Learned estimates of DFT results for possibly hypothetical materials (not first-principles results):

When Vac_O (q = 0) in VMgSrO4 in I4mm, tetragonal (oxygen-rich environment) is calculated with ML-r2SCAN, the formation energy E_f is 4.5 eV.
We ran ML-r2SCAN on V_O (q = 0) in CaMgO2 in I-42d, tetragonal (oxygen-rich environment) and found that its formation energy E_f is 6.5 eV.
We ran ML-r²SCAN+U on a neutral O vacancy in CaYb2MnGa2O9 in R3m (O-rich) and found that its formation energy E_f is 2.4 eV.
We ran ML-r2SCAN on a neutral Ca vacancy in BaCa2VAs3O13 in Cm (Ca-rich) and found that its formation energy E_f is 11.4 eV.
We ran ML-r2SCAN on V_Zr (q = 0) in Ga2Zr9C6 in P-31m, trigonal (zirconium-rich environment) and found that its formation energy E_f is 4.9 eV.
When Vac_Nb (q = 0) in VNbCSe2 in P3m1, trigonal (niobium-rich environment) is calculated with ML-r²SCAN+rVV10, the formation energy E_f is 5.6 eV.
When V_O (q = 0) in Ta2Cu2Sr3KO12 in P4_2/n, tetragonal (oxygen-rich environment) is calculated with ML-PBEsol, the formation energy E_f is 0.2 eV.
We ran ML-r2SCAN on V_Sn (q = 0) in Tb4SnGe3PdPt3 in P2_1/c, monoclinic (tin-rich environment) and found that its formation energy E_f is 2.4 eV.
We ran ML-r²SCAN+rVV10 on a neutral Se vacancy in Ga2TeSe2 in I41md (Se-rich) and found that its formation energy E_f is 2.5 eV.
We ran ML-r2SCAN on V_Ga (q = 0) in GaAgY2 in Fm-3m, cubic (gallium-rich environment) and found that its formation energy E_f is 2.5 eV.
We ran ML-r2SCAN on V_In (q = 0) in InSc2N in P6_3/mmc, hexagonal (indium-rich environment) and found that its formation energy E_f is 2.2 eV.
We ran ML-r2SCAN on V_O (q = 0) in GaYO3 in Pnma, orthorhombic (oxygen-rich environment) and found that its formation energy E_f is 5.9 eV.